ML-r2SCAN with HSE06's shift predicts that amorphous Si75Al15Y10 oxynitride with 43% N (remark: a learned potential made the glass; this method failed a lab check) has an estimated Tauc gap of 4.97 eV.
ML-r²SCAN predicts that the (01-15) face of Co<sub>7</sub>Li<sub>2</sub>Dy<sub>3</sub> (space group R-3m) has a surface formation energy of 1.48 J/m2.
ML-HSE06 gives SnVMnTiO<sub>8</sub> (space group C2/m) an optical dielectric constant of 5.18.
ML-r²SCAN gives Si–Al–Ta–Y–O glass (15 at.% Si, 15 at.% Al, 3.2 at.% Ta, 2.5 at.% Y and 64.3 at.% O) (remark: a learned potential made the glass) a formation energy per atom (ΔE<sub>f</sub>) of -3.05 eV atom⁻¹.